Machine-learning estimates, not calculations

Within ML-r2SCAN+rVV10, P4/mmm FePt(001) on P63/mmc Tm(10-11) is found to have a work of interfacial separation of 4.2 J m⁻².